# Approximate values from a learned model for materials that may not exist

| Crystal | Space group | Functional | Remark | Result |
|---|---|---|---|---|
| S2Te5 | I4/mmm | ML-r²SCAN+rVV10 | - | reflectance at 633 nm 77.4 % |
| Br6K3Tb | P21/c | ML-HSE06 | 4f levels left out | estimated direct band gap 5.87 eV |
| O2SiTl | R-3m | ML-r²SCAN | probably metallic, and in good metals electrons carry most of the heat | minimum lattice thermal conductivity κ_min 0.718 W m⁻¹ K⁻¹ |
| ZrW2O8 | P213 | ML-HSE06 | - | below-gap reflectance 0.083 |
| FeGaO8V2 | C2/m | ML-r²SCAN+U | - | largest local moment 4.1 Bohr magnetons |
| InPd2Si | Pmmn | ML-r²SCAN | - | reflectance at 633 nm 57.3 % |
| C6In4Ti9 | P-3m1 | ML-r²SCAN | - | stiffness matrix element C44 83.6 GPa |
| Au2CaRh2 | I4/mmm | ML-r²SCAN | - | stiffness matrix element C13 102 GPa |
| Cu2Si3Ni2P3 | Amm2 | ML-r²SCAN+rVV10 | - | elastic modulus 161 GPa |
| Ca6Au5Zn | Immm | ML-r²SCAN | - | reflectance at 450 nm 36.1 % |
| Ca2O24P6TeV3 | P1 | ML-r²SCAN+U shifted to the HSE06 gap | - | estimated absorption onset relative to the band gap 0.032 eV |
| Sb3Sr4 | I-43d | ML-r²SCAN+rVV10 | - | optical absorption per unit volume of a small spherical particle in water between 400 and 700 nm 5.48 μm²/μm³ |
| Br2Ge13H10O6S | P1 | ML-r²SCAN+rVV10 shifted to the HSE06 gap | - | double refraction at long wavelengths 0.104 |
| As5GaSe8 | F-43m | ML-r²SCAN | - | phonon free energy F_ph(298 K) -47 meV atom⁻¹ |
| Ca6Y4Al2BiSb9 | Cm | ML-DD-r²SCANH with spin-orbit coupling | - | bandgap difference (lowest direct − fundamental, DD-r2SCANH) 0.216 eV |
| B2CoCr | Pmc21 | ML-r²SCAN | - | lowest principal unscreened plasma frequency 1.95 eV |